Neural-network predictions for materials that may not exist (not calculations).

Crystal; Space group; System; Functional; Remark; Result
Sr3Ca4BeSi4; P-4m2, No. 115; -; ML-r²SCAN; -; predicted least direct gap slope with log volume 1.25 eV
Rb2Mg3Ta2Cu12O21; Pm, No. 6; -; ML-r²SCAN; -; electron polaron binding 133 meV
ordered Nb2In0.4Ga0.6Te4; P-3m1, No. 164; -; ML-r²SCAN+rVV10; -; interband ε2 (2 eV) 10.3
Y2Hf3Al8Cu2Au; Cmcm; neutral Y vacancy, Y-rich; ML-r²SCAN; -; change of net moment 0.00 μB
CoSnF7; Imma, No. 74; -; ML-r²SCAN+U+rVV10; -; distance to the next valence band of its spin 0.015 eV
La2SiO4Te; I-4m2, No. 119; -; ML-HSE; -; electronic polarisability 19.6 Å³ per formula unit
Sr3CoN3; P63/m, No. 176; -; ML-r²SCAN shifted to the HSE06 gap; -; refractive index at 589 nm (across c) 2.80
Ag4Au5Si; P4/mmm, No. 123; -; ML-r²SCAN; -; resistivity times mean free path 11.8 ×10⁻¹⁶ Ω m²
LaF3; Pnma, No. 62; -; ML-r²SCAN; -; universal anisotropy index 0.68
C22H16Li6O10Zn; P-1, No. 2; -; ML-r²SCAN+rVV10; -; hole density of states mass 10.8 m_e
Mg3TeO6; C2, No. 5; O self-interstitial; ML-r²SCAN with HSE06 band edges; further charges may be stable; transition level below conduction band (+1/0) 3.66 eV
Y2Mn2B2C; C2/m, No. 12; -; ML-r²SCAN; -; largest spin moment within a sphere 1.70 μB